Estimates from a network trained on simulations (not simulated directly):

- Ge₂TeSe₆ (Pmc2₁): ML-r2SCAN+rVV10 (remark: without LO-TO splitting) maximum zone-center phonon frequency (no LO-TO splitting) 297 cm^-1
- DyAs2P6OsW (P3m1): ML-r²SCAN (remark: without LO-TO splitting) maximum zone-center phonon frequency (no LO-TO splitting) 467 cm^-1
- CaNiO₂ (P3m1): ML-B3LYP (remark: without LO-TO splitting) maximum zone-center phonon frequency (no LO-TO splitting) 559 cm^-1
- Ag₇Zn(P₂O₇)₄ (C2): ML-r²SCAN (remark: without LO-TO splitting) maximum zone-center phonon frequency (no LO-TO splitting) 1172 cm^-1